# Values estimated by a neural network for known or invented materials (not first-principles results)

compound, functional, remark, W_sep (unrelaxed) [J/m^2]
NbRe on an a-HfO₂ substrate, ML-DFT (r2SCAN), a learned potential made the glass, 3.08
Hf₃Fe on an a-ZrO₂ substrate, ML-DFT (r2SCAN), a learned potential made the glass, 4.15
"crystalline WZrC₂ on an a-HfO₂ substrate, with 7 interfacial O atoms per nm²", ML-DFT (r2SCAN), a learned potential made the glass, 2.52
largely disordered AuPb on an a-SiO₂ substrate, ML-DFT (r2SCAN), a learned potential made the glass, 0.13